Learned estimates of DFT results for known or invented materials.

With ML-DFT-r2SCAN, we obtain for Co₄MoTa (Amm2) a bulk modulus of 225 GPa.
With ML-r2SCAN+rVV10, we obtain for amorphous Sr46Sb41Ga13 oxide (remark: a learned potential made the glass) a Young's modulus of 60 GPa.
With ML-r2SCAN+rVV10, we obtain for NiAl (110) bonded to rock salt-type NaF (001) (remark: this method failed a lab check) a work of separation of 0.40 J/m².
Calculations on a Nb₂Se contact on AlGaSb₂ (001) with ML-DFT-r2SCAN yield an interface energy of 0.45 J/m².
Calculations on Al (001) bonded to Mo-terminated rhombohedral MoB2-type MoB₂ (0001) with ML-r2SCAN+rVV10 (remark: this method failed a lab check) yield a work of separation of 4.23 J/m².
With ML-r2SCAN+rVV10 with HSE06 band edges, we obtain for 1L-GaSe contacted by Pd (111) (remark: this method failed a lab check) an electron barrier of 1.23 eV.
With ML-DFT-HSE06, we obtain for ordered Sr₀.₅Ca₀.₅InReS₆ (Pmc2₁) an estimated band gap of 1.98 eV.
Calculations on β-AlIn₀.₂₅Ga₀.₇₅O₃/β-Al₁.₂₅In₀.₂₅Ga₀.₅O₃ grown on β-In₀.₅Ga₁.₅O₃(−201) with an ML model of a dielectric-dependent hybrid + spin-orbit coupling (remark: this method failed a lab check) yield an electron barrier from the first layer into the second of 0.12 eV.